Machine-learning estimates, not calculations

fcc Au(111) grown on cubic Fe4N(110) by surrogate r2SCAN+rVV10 => W_sep 3.2 J/m^2